Machine-learning estimates, not calculations

According to ML-estimated r2SCAN+rVV10, Ni(100) on NbGa3(112) has a work per unit area to separate the interface into two free surfaces of 3.92 J m-2.

According to ML-estimated r2SCAN+rVV10, Sc2C(0001) on LuRh2(111) has a work per unit area to separate the interface into two free surfaces of 3.81 J m-2.

According to ML-estimated r2SCAN+rVV10, Cu(111) on Li2Se(110) (remark: this method failed a lab check: work of separation) has a work per unit area to separate the interface into two free surfaces of 0.96 J m-2.

At the ML-estimated r2SCAN+rVV10 level, LiH(100) on Gd3BiO3(100) shows a work per unit area to separate the interface into two free surfaces of 0.39 J m-2.